Output of a DFT surrogate (not first-principles results):

crystal & functional & remark & V$_t$ shift [V] \\
\hline
amorphous SiO$_2$–HfO$_2$ dielectric stack incorporating a layer of Ac–Ge–O with cation fractions of 75% Ac and 25% Ge & ML-r2SCAN & a learned potential made the glass; this method failed a lab check; the HfO2 is largely crystalline & -0.531 \\
amorphous SiO$_2$–HfO$_2$ dielectric stack incorporating a layer of Sm–Li–O with cation fractions of 75% Sm and 25% Li & ML-r2SCAN & a learned potential made the glass; this method failed a lab check; the HfO2 is largely crystalline & -0.640 \\
amorphous SiO$_2$–HfO$_2$ dielectric stack incorporating a layer of Ag–Sr–O with cation fractions of 75% Ag and 25% Sr & ML-r2SCAN & a learned potential made the glass; this method failed a lab check; the HfO2 is largely crystalline & -1.058 \\
amorphous SiO$_2$–HfO$_2$ dielectric stack incorporating a layer of W–Na–O with cation fractions of 75% W and 25% Na & ML-r2SCAN & a learned potential made the glass; this method failed a lab check; the HfO2 is largely crystalline & -0.670 \\
amorphous SiO2/HfO2 with an oxide layer of 75% Ce and 25% Ge & ML-r2SCAN & a learned potential made the glass; this method failed a lab check; the HfO2 is largely crystalline & -0.467 \\
amorphous SiO2/HfO2 with an oxide layer of 75% Cs and 25% Sr & ML-r2SCAN & a learned potential made the glass; this method failed a lab check; the HfO2 is largely crystalline & -2.056 \\
amorphous SiO2/HfO2 with an oxide layer of 50% In and 50% Tb & ML-r2SCAN & a learned potential made the glass; this method failed a lab check; the HfO2 is largely crystalline & -0.268 \\
amorphous SiO$_2$–HfO$_2$ dielectric stack incorporating a layer of Lu–Ga–O with cation fractions of 75% Lu and 25% Ga & ML-r2SCAN & a learned potential made the glass; this method failed a lab check; the HfO2 is largely crystalline & -0.171 \\
amorphous SiO$_2$–HfO$_2$ dielectric stack incorporating a layer of Sm–Nb–O with cation fractions of 75% Sm and 25% Nb & ML-r2SCAN & a learned potential made the glass; this method failed a lab check; the HfO2 is largely crystalline & -0.357 \\
amorphous SiO$_2$–HfO$_2$ dielectric stack incorporating a layer of Ho–Ba–O with cation fractions of 75% Ho and 25% Ba & ML-r2SCAN & a learned potential made the glass; this method failed a lab check; the HfO2 is largely crystalline & -0.663 \\
amorphous SiO$_2$–HfO$_2$ dielectric stack incorporating a layer of Gd–Ce–O with cation fractions of 75% Gd and 25% Ce & ML-r2SCAN & a learned potential made the glass; this method failed a lab check; the HfO2 is largely crystalline & -0.478 \\
amorphous SiO$_2$–HfO$_2$ dielectric stack incorporating a layer of Ba–Hg–O with cation fractions of 75% Ba and 25% Hg & ML-r2SCAN & a learned potential made the glass; this method failed a lab check; the HfO2 is largely crystalline & -1.318 \\